Estimated by a model fitted to DFT

Within estimated HSE, the Sn–Se complex (Sn_B–Se_N) in h-boron nitride (space group No. 194) (remark: shallow levels aren't counted) is found to have a charge-state transition level (0/-) under the CBM of 0.23 eV.